Machine-learning estimates, not calculations

Fd-3m NdMg2(111) on Pnnm FeAs2(001); ML-r²SCAN+rVV10 (remark: this method failed a lab check: work of separation); work of separation 3.02 J/m²
cubic LaZn(100)/hexagonal BaAgP(0001) interface; ML-r²SCAN+rVV10 (remark: this method failed a lab check: work of separation); work of separation 0.82 J/m²
cubic AgBr(100)/rhombohedral NaInSe2(10-14) interface; ML-r²SCAN+rVV10; work of separation 0.75 J/m²
tetragonal RbN3(100)/rhombohedral CaCN2(11-20) interface; ML-r²SCAN+rVV10; work of separation 0.55 J/m²
P63/mmc Ta2GaC(0001) on Pm-3m TmAu(110); ML-r²SCAN+rVV10; work of separation 3.47 J/m²
cubic ThTe(110)/orthorhombic Y3TaO7(100) interface; ML-r²SCAN+rVV10 (remark: this method failed a lab check: work of separation); work of separation 1.52 J/m²
rhombohedral B13C2(0001)/orthorhombic BiNbO4(010) interface; ML-r²SCAN+rVV10 (remark: this method failed a lab check: work of separation); work of separation 1.65 J/m²
Fm-3m Co2FeAl(110) on R-3 CaSnO3(10-14); ML-r²SCAN+rVV10 (remark: this method failed a lab check: work of separation); work of separation 1.76 J/m²
rhombohedral LaCuO3(10-14)/cubic YB12(110) interface; ML-r²SCAN+rVV10; work of separation 4.46 J/m²
cubic ScAl3(111)/cubic Pd(110) interface; ML-r²SCAN+rVV10; work of separation 4.29 J/m²
orthorhombic LaRhO3(001)/tetragonal SnO(001) interface; ML-r²SCAN+rVV10; work of separation 1.11 J/m²
tetragonal TaRu(110)/cubic KBr(110) interface; ML-r²SCAN+rVV10 (remark: this method failed a lab check: work of separation); work of separation 0.65 J/m²